Estimates for ideal, clean interfaces

crystal, method, work of interfacial separation [J/m²]
R-3m Sb2Te3(0001) on Fddd Sc2S3(001), surrogate r2SCAN+rVV10, 0.38
Pt (100) [Fm-3m] with a Zr (0001) [P6_3/mmc] overlayer, surrogate r2SCAN+rVV10, 6.58
MoSi2 (001) [I4/mmm] with a Cr3Si (100) [Pm-3n] overlayer, surrogate r2SCAN+rVV10, 4.29
Nb4O5 (100) [P4_2/nmc] with a HfTe2 (0001) [P-3m1] overlayer, surrogate r2SCAN+rVV10, 1.25
CaAg (010) [Cmcm] with a Ti (0001) [P6_3/mmc] overlayer, surrogate r2SCAN+rVV10, 1.99
K3Sb (10-10) [P6_3/mmc] with a Tl2PtCl6 (111) [Fm-3m] overlayer, surrogate r2SCAN+rVV10, 0.62
Cu3Al (001) [Pmmn] with a CuAl2 (110) [I4/mcm] overlayer, surrogate r2SCAN+rVV10, 2.9
I4/mmm MoSi2(001) on Fm-3m HoTe(100), surrogate r2SCAN+rVV10, 1.7